Surrogate-model predictions

crystal	functional	remark	W$_{sep}$ [J m-2]
β-Li$_{3}$Sb (100) covered by triclinic HfZrO$_{4}$ (001) [baddeleyite (001)]	ML-predicted r²SCAN+rVV10	-	1.2
Bi (0001)–LaGaO$_{3}$ (010) interface	ML-predicted r²SCAN+rVV10	this method failed a lab check: a work of adhesion's change between two substrates	1